Formula & Symmetry & Method & Result \\
\hline
SrNiRhGa₂ & I-4m2 & ML-r2SCAN meta-GGA & minimum unscreened plasma frequency 3.9 eV \\
Zr8Sc4Zn9Cu3 & Pmmm & ML-r2SCAN meta-GGA & elastic stiffness constant C44 58 GPa \\
CoAl16Sn7O32 & Pm & ML-r2SCANh & predicted E_g (with SOC) 2.4 eV \\
K₄MnCo₃Te₈Se₂₄O₈ & C2/c & ML-r2SCAN meta-GGA & constant-volume specific heat (Cv, 298 K) 0.32 kJ/(kg K) \\